Formula	Space group	Case	Method	Remark	Result
glassy 81SiO₂-19MgO (mol%)	-	-	an ML model of a learned potential	-	mass density 2.29 g/cm3
lutetium zirconium tin oxide LuZr₂Sn₂O₉	Pca2₁	-	ML-HSE06	-	high-frequency relative permittivity 4.53
lanthanum ytterbium oxide La₃Yb₅O₁₂	Ia-3d	-	ML-r²SCANh	-	high-frequency relative permittivity 3.82
CdₓMg₁₋ₓTe (x = 0.125)–ZnₓMg₁₋ₓTe (x = 0.25) heterointerface, (001) orientation, at the in-plane lattice constant of CdTe	-	-	ML-HSE06 + spin-orbit coupling	this method failed a lab check	ΔEc (Zn₀.₂₅Mg₀.₇₅Te relative to Cd₀.₁₂₅Mg₀.₈₇₅Te) -0.05 eV
Cu₂CdGeTeSe₃	Cm	point defect N(Te), in the growth that favours it most	ML-r²SCAN+rVV10 with HSE06 band edges	further charges may be stable	formation energy with the Fermi level at midgap 2.57 eV
two-layer ThLaTe₆ slab	-	-	ML-r²SCAN+rVV10	this method failed a lab check	separation work 0.364 J/m^2
Ba₂Si₂AgAu₃Se₄S₄	C2	-	ML-r²SCAN+rVV10	-	electron effective mass m* 0.38 m₀
barium thorium palladium phosphide BaThPd₂P₂	P6₃/mmc	-	ML-r2SCAN	-	ωp 3.03 eV